# Estimates from a network trained on simulations for real and hypothetical materials

Li in Pd at 600 K by ML-r2SCAN => free energy change per solute atom on segregation from the bulk to grain boundaries 0.0 eV
copper containing dissolved gallium at 650 kelvin by ML-r2SCAN => free energy change per solute atom on segregation from the bulk to grain boundaries -0.2 eV
nickel containing dissolved potassium at 900 kelvin by ML-r2SCAN => free energy change per solute atom on segregation from the bulk to grain boundaries -2.0 eV
aluminum containing dissolved boron at 400 kelvin by ML-r2SCAN => free energy change per solute atom on segregation from the bulk to grain boundaries -0.9 eV
titanium containing dissolved cadmium at 550 kelvin by ML-r2SCAN => free energy change per solute atom on segregation from the bulk to grain boundaries -0.3 eV
tungsten containing dissolved potassium at 700 kelvin by ML-r2SCAN => free energy change per solute atom on segregation from the bulk to grain boundaries -2.7 eV
Cl in Ta at 550 K by ML-r2SCAN => free energy change per solute atom on segregation from the bulk to grain boundaries -1.9 eV
silver containing dissolved oxygen at 450 kelvin by ML-r2SCAN => free energy change per solute atom on segregation from the bulk to grain boundaries -0.4 eV
nickel containing dissolved titanium at 700 kelvin by ML-r2SCAN => free energy change per solute atom on segregation from the bulk to grain boundaries -0.4 eV
tungsten containing dissolved potassium at 400 kelvin by ML-r2SCAN => free energy change per solute atom on segregation from the bulk to grain boundaries -2.7 eV
copper containing dissolved beryllium at 700 kelvin by ML-r2SCAN => free energy change per solute atom on segregation from the bulk to grain boundaries -0.4 eV
copper containing dissolved scandium at 800 kelvin by ML-r2SCAN => free energy change per solute atom on segregation from the bulk to grain boundaries -0.8 eV
aluminum containing dissolved magnesium at 750 kelvin by ML-r2SCAN => free energy change per solute atom on segregation from the bulk to grain boundaries -0.3 eV
aluminum containing dissolved ruthenium at 550 kelvin by ML-r2SCAN => free energy change per solute atom on segregation from the bulk to grain boundaries -0.5 eV
molybdenum in hexagonal close-packed cobalt at 600 K by ML-r2SCAN => free energy change per solute atom on segregation from the bulk to grain boundaries -0.3 eV
rhodium containing dissolved ruthenium at 550 kelvin by ML-r2SCAN => free energy change per solute atom on segregation from the bulk to grain boundaries -0.1 eV
V in Pt at 650 K by ML-r2SCAN => free energy change per solute atom on segregation from the bulk to grain boundaries 0.0 eV
copper containing dissolved phosphorus at 750 kelvin by ML-r2SCAN => free energy change per solute atom on segregation from the bulk to grain boundaries -0.8 eV
N in Ta at 650 K by ML-r2SCAN => free energy change per solute atom on segregation from the bulk to grain boundaries -1.3 eV
copper containing dissolved magnesium at 600 kelvin by ML-r2SCAN => free energy change per solute atom on segregation from the bulk to grain boundaries -0.5 eV
aluminum containing dissolved molybdenum at 700 kelvin by ML-r2SCAN => free energy change per solute atom on segregation from the bulk to grain boundaries -0.3 eV
silver containing dissolved selenium at 400 kelvin by ML-r2SCAN => free energy change per solute atom on segregation from the bulk to grain boundaries -0.4 eV
gold containing dissolved osmium at 550 kelvin by ML-r2SCAN => free energy change per solute atom on segregation from the bulk to grain boundaries -0.1 eV
copper containing dissolved tellurium at 500 kelvin by ML-r2SCAN => free energy change per solute atom on segregation from the bulk to grain boundaries -1.0 eV
gallium in hexagonal close-packed cobalt at 650 K by ML-r2SCAN => free energy change per solute atom on segregation from the bulk to grain boundaries -0.2 eV
Y in W at 600 K by ML-r2SCAN => free energy change per solute atom on segregation from the bulk to grain boundaries -1.9 eV
nickel containing dissolved rhenium at 400 kelvin by ML-r2SCAN => free energy change per solute atom on segregation from the bulk to grain boundaries -0.2 eV
platinum containing dissolved oxygen at 600 kelvin by ML-r2SCAN => free energy change per solute atom on segregation from the bulk to grain boundaries -0.5 eV
Cd in Cu at 650 K by ML-r2SCAN => free energy change per solute atom on segregation from the bulk to grain boundaries -0.5 eV
palladium containing dissolved rhenium at 700 kelvin by ML-r2SCAN => free energy change per solute atom on segregation from the bulk to grain boundaries -0.2 eV
Bi in Cu at 450 K by ML-r2SCAN => free energy change per solute atom on segregation from the bulk to grain boundaries -1.0 eV